Within ML-r2SCAN+rVV10, Cr(110) bonded to CuAlO₂(01−12) (delafossite structure) (remark: this method failed a lab check) is found to have an interface separation energy of 2.05 J/m². Within ML-r2SCAN, the BeSe₂(11-1) surface [C2/c] is found to have a surface formation energy of 0.23 J/m². amorphous In74Sn14Cr12 oxide was studied in ML-r2SCAN (remark: a learned potential made the glass), where its static relative permittivity ε_r equals 16.3. Fe(110) bonded to Ta-terminated TaN(10−12) (tungsten carbide structure) was studied in ML-r2SCAN+rVV10 (remark: this method failed a lab check), where its interface separation energy equals 4.27 J/m². Within ML-r2SCAN, Mg₂Tc₃Ge [P6₃/mmc] is found to have a ΔH_f of -0.10 eV/atom. CsGe₈H [P2/m] was studied in ML-r2SCAN, where its hole effective mass m_h* equals 0.311 mₑ. Within ML-r2SCAN, Ru₆Al₅P [Immm] is found to have a modulus of elasticity in shear of 125 GPa. Within ML-r2SCAN, the (211) surface of Ta4AlB [P4/mcc] is found to have a work function φ of 4.39 eV. The (20-1) surface of Al5BiP4 [Cc] was studied in ML-r2SCAN, where its IP equals 5.29 eV. Within ML-PBEsol + spin-orbit coupling, TiAl₃ [P4/mmm] is found to have an electrical resistivity at 300 K of 11.2 μΩ cm. monolayer ZrNCl on an Ag(110) electrode was studied in ML-r2SCAN+rVV10, where its unrelaxed separation energy per unit area equals 0.47 J/m². YHfRh [P4/nmm] was studied in ML-r2SCAN, where its electrical resistivity at 300 K equals 47 μΩ cm. the Hf₃TiO₈(21-1) surface [P-1] was studied in ML-r2SCAN, where its IP equals 7.01 eV. the C₁₆H₁₄N₆O(10-2) surface [P-1] (from the bulk band edges) was studied in ML-r2SCAN+U, where its IP equals 5.57 eV. SnTi₄O₈ [F-43m] was studied in ML-r2SCAN+U, where its hole effective mass m_h* equals 6.6 mₑ. Within ML-r2SCAN, amorphous W41B52Co7 (remark: a learned potential made the glass) is found to have a ΔE_form of 0.00 eV/atom. Mg_Lu in LuNbO₄ [C2/c] was studied in ML-r2SCAN with HSE06 band edges (remark: further charges may be stable), where its charge-state transition level (1+/0) referenced to the VBM equals 0.59 eV. Within ML-r2SCAN, HfV₂O₆ [C2/m] is found to have a ΔH_f of -2.97 eV/atom. Within ML-r2SCAN, Bi₁₂Te₈Se₃S [P-3m1] is found to have a plasma frequency ω_p of 0.56 eV. Within ML-r2SCAN, Mn6Ge2Sb [P-62m] is found to have a modulus of elasticity in shear of 44.7 GPa. Within ML-DD-RSH-CAM, Va_O in Au₃LuO₆ [P-1] (remark: further charges may be stable) is found to have a charge-state transition level (0/1-) referenced to the VBM of 2.56 eV. amorphous Ta67Mg27S6 oxide was studied in an ML model of a learned potential, where its dens. equals 6.07 g/cm3. SrNbO₃ [Pm-3m] was studied in ML-r2SCAN, where its plasma frequency ω_p equals 4.96 eV. the InGaAs (In content 37.5%)/GaAs heterojunction (substrate: InP(001)) was studied in ML-HSE06 + spin-orbit coupling (remark: this method failed a lab check), where its conduction band offset ΔE_c (positive if lower in In₀.₃₇₅Ga₀.₆₂₅As) equals 0.21 eV. the MnSb₂Te₄ homobilayer was studied in ML-r2SCAN+rVV10 (remark: this method failed a lab check), where its separation energy per unit area equals 0.314 J/m². Within ML-r2SCAN+rVV10, amorphous P16Ga15Te33Sn36 (remark: a learned potential made the glass) is found to have a Young's modulus of 33.7 GPa. Within ML-r2SCAN+rVV10, a hexagonal La(0001)/tetragonal AlInAs₂(100) [zincblende (110)] junction (remark: this method failed a lab check) is found to have a work of separation per unit area of 2.05 J/m². Within ML-HSE06, the Cs₃Y₂SnBi₃(010) surface [Pbcm] (from the bulk band edges) is found to have an IP of 1.91 eV. Cu₃Au(111) bonded to Si₃N₄(10−10) (α-silicon nitride structure) was studied in ML-r2SCAN+rVV10 with HSE06 band edges, where its Φ_Bn equals 4.21 eV. Sr0.5Pb0.5Ti0.75Ge0.25O3/LaScO3 on KTaO3(001) was studied in an ML model of a dielectric-dependent hybrid + spin-orbit coupling (remark: this method failed a lab check), where its valence band offset ΔE_v (positive if lower in LaScO₃) equals 0.85 eV. Within ML-r2SCAN, Y2Al3Cu3SnSe12 [Imma] (remark: without LO-TO splitting) is found to have a maximum zone-center phonon frequency (no LO-TO splitting) of 336 cm⁻¹. Within ML-HSE06, ReP₂ [P-3m1] is found to have a predicted band gap E_g of 0.00 eV.